Sc₂CdSe₄ (space group P2₁/c, #14)
functional: ML-r2SCAN
volume: 24.2 Å³/atom

Al₂AgAu (space group Cmme, #67), neutral V_Ag
functional: ML-r2SCAN
net magnetic moment of the vacancy supercell relative to the pristine supercell: 0.000 μB

Sr₂Cs₃F₇ (space group I4/mmm, #139)
functional: ML-r2SCAN
electron mass m* in the basal (ab) plane: 0.47 m_e

Cu₂Pt₃La (space group P6/mmm, #191)
functional: ML-r2SCAN
localised surface plasmon Q factor (−ε1/ε2) for 633 nm light: 0.18

IrRuCoV (space group Pmmm, #47)
functional: ML-r2SCAN
reflectance at a wavelength of 550 nm: 70.5 %

CdMg3O4 (space group P3m1)
functional: ML-r²SCANh
crystallographic density Dx: 4.10 g/cm3

IrPd₂O₄ (space group I4₁/a, #88)
functional: ML-r2SCAN
binding energy per atom relative to free atoms (SOC included): 4.37 eV atom⁻¹

Sb₂Te₂Se (space group R3m, #160)
functional: ML-r²SCAN shifted to the HSE06 gap+SOC
Δn at 589 nm: 0.77

Cd₂AgBS₄ (space group I4̄2m, #121)
functional: ML-r²SCAN+rVV10
S-wave velocity VS: 2.15 km s⁻¹

Pt₂Sn₂Ag₂Zr₃HfY (space group P3̄m1, #164)
functional: ML-r2SCAN
real part ε1 of the complex permittivity for 633 nm light: 5.2

HfS₂ (hafnium disulfide) (space group P6₃/mmc, #194), Hᵢ
functional: ML-r²SCAN+rVV10 with HSE06 band edges
remark: further charges may be stable
Ec − ε(0/1+): 0.02 eV

Pm2SeS2 (space group P-3m1)
functional: ML-r²SCAN+rVV10 and r²SCAN
polaron mass for electrons: 0.84 m_e

Ag₂MnCs₁₈GeTe₇ (space group P4̄m2, #115)
functional: ML-r²SCAN+rVV10 and r²SCAN
hole Fröhlich coupling constant: 4.9

SnFe₈Nb₄MnTi (space group R3̄m, #166)
functional: ML-r2SCAN
total magnetic moment per atom: 0.005 Bohr magnetons per atom

RuNiYP₂ (space group I4̄m2, #119)
functional: ML-r2SCAN
σ_abs/V for a small spherical nanoparticle in water at λ = 700–1350 nm: 5.51 μm²/μm³

Sn₂InPt₃ (space group Cmcm, #63)
functional: ML-r2SCAN
imaginary part of the interband dielectric function at 1 eV: 24.5

SnZn₂Ti₉N₃ (space group Fmm2, #42)
functional: ML-r2SCAN
imaginary part of the interband dielectric function at 2 eV: 19.4

Y2TiIr4P3 (space group P-4m2)
functional: ML-r2SCAN
estimated E_gap with SO coupling: 0.00 eV

AgNb₂Ge₂AsSe₁₅ (space group P2₁/c, #14)
functional: ML-r²SCAN+SOC
r2SCAN-calculated gap including spin-orbit effects: 0.91 eV

Bi₆AuGa (space group R3̄, #148)
functional: ML-r²SCAN+rVV10
stiffness matrix element C13: 41 GPa

Li2RhF5 (space group Cmcm)
functional: ML-r²SCAN shifted to the HSE06 gap
optical absorption coefficient for vertical transitions at a wavelength of 589 nm: 0.0 per μm

Zn₇Mg₆ (space group R3̄m, #166)
functional: ML-r2SCAN
crystallographic density Dx: 4.43 g/cm3

InLa₆As₂ (space group P6̄2m, #189)
functional: ML-r2SCAN
remark: probably metallic, and in good metals electrons carry most of the heat
κph,min: 0.407 W/(m·K)

C₁₅H₁₃F (space group Cc, #9)
functional: ML-r²SCAN+rVV10 shifted to the HSE06 gap
refractive index extrapolated to infinite wavelength: 1.80